Estimated by a model fitted to DFT

| Compound | Space group | System | Theory | Remark | Result |
|---|---|---|---|---|---|
| monoclinic HfO2 | - | extra, interstitial N atom beside Sn at a Hf site | ML-estimated HSE06 | shallow levels aren't counted | -3/-5 ionization level above the VBM 5.12 eV |
| C | Fd-3m | interstitial Li atom paired with an interstitial vanadium atom | estimated HSE06 | shallow levels aren't counted | transition level above valence band (+1/0) 3.04 eV |
| wurtzite GaN | - | Hf substituting for Ga paired with Li on the Ga site | ML-estimated HSE06 | shallow levels aren't counted | 0/-1 level, VBM-referenced 0.73 eV |
| wurtzite AlN | - | arsenic atom occupying an aluminum site next to magnesium replacing an aluminum atom | estimated HSE06 | shallow levels aren't counted | transition level above valence band (+1/-1) 3.64 eV |
| β-Si3N4 | - | As on N's site next to interstitial Si | surrogate HSE06 | shallow levels aren't counted | -1/-2 level relative to the VBM 4.75 eV |
| 4H-SiC | - | Be_Si-Cu_i complex | ML-HSE06 | shallow levels aren't counted | 0/-1 ionization level above the VBM 0.54 eV |
| HfZrO4 | Pc | Cu_i-Fe_i complex, an ordered alloy | surrogate HSE06 | shallow levels aren't counted | location of ε(+1/-1) above the valence band edge 4.74 eV |
| anatase TiO2 | I41/amd | B_Ti-Cl_O pair | ML-HSE06 | shallow levels aren't counted | ε(+6/+2) − E_V 0.98 eV |